Machine-learning estimates, not calculations

compound & theory & remark & W_sep [J m⁻²] \\
\hline
NiTe2(0001) on Ba3MgNb2O9(0001) & surrogate r²SCAN+rVV10 & this method failed a lab check: work of separation & 0.46 \\